Estimated by a model fitted to DFT

We ran ML-HSE06 on a boron atom occupying a silicon site paired with tantalum in place of one hafnium atom in hafnon, HfSiO4 and found that its energy lowering upon pairing, B_Si(+1) + Ta_Hf(+1) → B_Si–Ta_Hf(+2) is -0.27 eV.